Values estimated by a neural network for known or invented materials:

* monoclinic Mg$_{4}$Ga$_{5}$PtPb (space group P2$_{1}$/c, monoclinic): ML-r²SCAN resistivity–mean free path product (ρλ) 16.9 ×10⁻¹⁶ Ω m²